Properties predicted by machine learning for materials that may not exist (not calculations).

Calculations on an Ir(111)/InTaO$_4$($\bar{1}$11) stack with ML-r²SCAN+rVV10 with HSE06 band edges yield an n-type SBH of 2.42 eV.
Calculations on 4H-SiC(0001) with a TiPt$_8$ overlayer with ML-r²SCAN with HSE06 band edges (remark: this method failed a lab check) yield an n-type SBH of 1.96 eV.